| Compound | Space group | Case | Theory | Result |
|---|---|---|---|---|
| ordered In2Te1.5Se1.5 | Cm | absolute temperature 300 K | ML-r2SCAN+rVV10 | phonon frequency below which 50% of the heat is carried 24.6 cm^-1 |
| Y6Yb23Se | Fmmm | - | ML-DFT-r2SCAN | α_s (opaque sample) 40.0 % |
| CuFeO(AsO4) | Pnma | - | ML-r2SCAN+U and HSE06 | n_max − n_min 0.119 |
| SrRh2IrAl4 | R-3m | - | ML-DFT-r2SCAN | ε_2 at 1 eV excluding the intraband (Drude) term 23.0 |